Surrogate-model predictions

compound, functional, remark, work of separation [J m⁻²]
Fm-3m Ir(100) on P213 RhSi(111), estimated r2SCAN+rVV10, -, 4.69
SrNb4O6 (001) [P4/mmm] grown on ScAl3 (100) [Pm-3m], estimated r2SCAN+rVV10, -, 1.83
CoGe (001) [C2/m] grown on ZrRh3 (111) [Pm-3m], estimated r2SCAN+rVV10, -, 3.84
Hf5Ge3 (10-11) [P63/mcm] grown on InGaP2 (112) [P-4m2] [zincblende (110)], estimated r2SCAN+rVV10, this method failed a lab check: work of separation, 2.2